Estimated by a model fitted to DFT

Compound  Symmetry  Case  Theory  Remark  Result
zinc-blende ZnTe  -  mobile interstitial Pd [0]  surrogate HSE06  -  long-range migration barrier 0.4 eV
diamond  -  C_i interstitial beside a gallium atom occupying a carbon site  ML-estimated HSE06  shallow levels aren't counted  ε(0/-1) referenced to the valence band edge 2.41 eV
theta-Al2O3  C2/m  In_Al-Lu_Al pair  ML-HSE06  -  binding energy of the complex formed via In_Al(0) + Lu_Al(0) → In_Al–Lu_Al(0) -0.01 eV
wurtzite GaN  P63mc  Mn_Ga-Mn_Ga pair  estimated HSE06  shallow levels aren't counted  +1/0 thermodynamic level below the CBM 2.35 eV